| Crystal | Theory | Remark | Estimated Tauc bandgap Eg [eV] |
|---|---|---|---|
| amorphous TiO2/Na2O-doped SiO2 (18.8 mol% TiO2 and 4.2 mol% Na2O) | ML-r²SCAN with HSE06's shift | a learned potential made the glass; this method failed a lab check | 4.85 |
| amorphous La49Al44W7 oxide | ML-r²SCAN with HSE06's shift | a learned potential made the glass; this method failed a lab check | 4.81 |
| amorphous Al61La25Si14 oxide | ML-r²SCAN with HSE06's shift | a learned potential made the glass; this method failed a lab check | 6.27 |
| amorphous As19Sb6Se75 | ML-r²SCAN with HSE06's shift | a learned potential made the glass; this method failed a lab check | 1.43 |
| a-Ta2O5-SrO (49.6 mol% SrO, balance Ta2O5) | ML-r²SCAN with HSE06's shift | a learned potential made the glass; this method failed a lab check | 4.95 |
| a-ZrO2-SiO2-Y2O3 (26.8 mol% SiO2 and 3.1 mol% Y2O3, balance ZrO2) | ML-r²SCAN with HSE06's shift | a learned potential made the glass; this method failed a lab check | 5.32 |
| amorphous Al47Hf33Ta14N6 oxide | ML-r²SCAN with HSE06's shift | a learned potential made the glass; this method failed a lab check | 4.86 |
| a-B52Ge25Ni23 | ML-r²SCAN with HSE06's shift | a learned potential made the glass; this method failed a lab check | 2.29 |